crystal, symmetry, functional, room-temperature resistivity [uOhm cm]
cubic Cu₆Ir₇Lu₄, "Im-3m, No. 229", ML-PBEsol+SOC, 55